Estimated by a model fitted to DFT

Cr$_{2}$AlC(0001)/tetragonal MoO$_{2}$(101); ML-estimated r2SCAN+rVV10; work of separation: 3.58 J/m^2
hexagonal Co(10$\bar{1}$0)/Hf$_{2}$Si(101); ML-estimated r2SCAN+rVV10; work of separation: 4.2 J/m^2
Pmmm KAuO2(011) on Pnma SrY2O4(100); ML-estimated r2SCAN+rVV10; work of separation: 0.71 J/m^2
Pnma Ni3B(011) on I41md NbP(103); ML-estimated r2SCAN+rVV10; work of separation: 3.88 J/m^2
Nb$_{2}$C(201)/Ti$_{3}$InN(100); ML-estimated r2SCAN+rVV10; work of separation: 4.61 J/m^2
PdSi(011)/bcc W(110); ML-estimated r2SCAN+rVV10; work of separation: 3.82 J/m^2
YSi(111)/SnS(100); ML-estimated r2SCAN+rVV10 (remark: this method failed a lab check: work of separation); work of separation: 0.81 J/m^2
BeTe(100)/Ba$_{2}$ZnO$_{3}$(001); ML-estimated r2SCAN+rVV10; work of separation: 1.5 J/m^2
P21/c LaTaO4(001) on R-3m NaLuS2(10-14); ML-estimated r2SCAN+rVV10; work of separation: 1.03 J/m^2
Au(111)/Mg$_{4}$Ta$_{2}$O$_{9}$(0001); ML-estimated r2SCAN+rVV10 (remark: this method failed a lab check: work of separation); work of separation: 0.89 J/m^2
Ir(110)/tetragonal YSi$_{2}$(103); ML-estimated r2SCAN+rVV10; work of separation: 4.5 J/m^2
Im-3m Na(100) on I4/mcm Mo2B(101); ML-estimated r2SCAN+rVV10; work of separation: 1.35 J/m^2
Sm$_{2}$O$_{2}$Se(01$\bar{1}$1)/BeO(11$\bar{2}$0); ML-estimated r2SCAN+rVV10; work of separation: 0.82 J/m^2
NdZn(111)/InGaSb$_{2}$(001) [zincblende (100)]; ML-estimated r2SCAN+rVV10 (remark: this method failed a lab check: work of separation); work of separation: 2.13 J/m^2
Im-3m W(111) on Cmcm CsCuO(010); ML-estimated r2SCAN+rVV10 (remark: this method failed a lab check: work of separation); work of separation: 0.9 J/m^2
WC(11$\bar{2}$0)/rhombohedral Ga$_{2}$O$_{3}$(0001); ML-estimated r2SCAN+rVV10 (remark: this method failed a lab check: work of separation); work of separation: 2.17 J/m^2
HfMo$_{2}$(111)/TmTl(110); ML-estimated r2SCAN+rVV10; work of separation: 3.31 J/m^2
Cu$_{3}$Au(111)/La$_{2}$GeI$_{2}$(0001); ML-estimated r2SCAN+rVV10 (remark: this method failed a lab check: work of separation); work of separation: 0.43 J/m^2
HoMg(100)/LaGaO$_{3}$(100); ML-estimated r2SCAN+rVV10 (remark: this method failed a lab check: work of separation); work of separation: 2.73 J/m^2
F-43m GaAs(100) on R-3m RbTmO2(0001); ML-estimated r2SCAN+rVV10; work of separation: 0.4 J/m^2
Co$_{2}$FeAl(110)/MgSe(100); ML-estimated r2SCAN+rVV10 (remark: this method failed a lab check: work of separation); work of separation: 1.01 J/m^2
Ti(10$\bar{1}$1)/Pd$_{3}$Sn(110); ML-estimated r2SCAN+rVV10; work of separation: 4.53 J/m^2
HfTe$_{3}$(001)/LaPd$_{3}$(100); ML-estimated r2SCAN+rVV10; work of separation: 1.61 J/m^2
InBi(001)/TiC(100); ML-estimated r2SCAN+rVV10; work of separation: 0.65 J/m^2